# Properties predicted by machine learning for known or invented materials

ML-r2SCAN run on Ti3Mn3Cr3Pd13 (Pmmm) finished: hyperbolic bandwidth = 0.000 eV
ML-r2SCAN+rVV10 and r2SCAN run on Mg2TeS (P3m1) finished: maximum longitudinal piezoelectric coefficient d_33* = 11.6 pC/N
ML-r2SCAN+U run on CaZnOS (P63mc) finished: 13 component of the elastic stiffness tensor in Voigt notation = 47 GPa
ML-r2SCAN run on Mg3Rh4Ga (R-3m) finished: total density of states (TDOS) at E_F = 0.404 per eV per atom